Task: estimate the ML-r2SCAN meta-GGA result for Mg5Zn7Ni2Pd8 (P-3m1).
Answer: formation energy -0.50 eV per atom

Q: What does ML-rev-vdW-DF2 give for trigonal Ge2O (P-3m1)?
A: The formation energy is -0.67 eV per atom.

Task: estimate the ML-r²SCAN+rVV10 result for monoclinic K3AgPa2S6 (C2/m).
Answer: formation energy -1.63 eV per atom

Task: estimate the ML-r2SCAN meta-GGA result for hexagonal LaNi2Ga (P63/mmc).
Answer: formation energy -0.49 eV per atom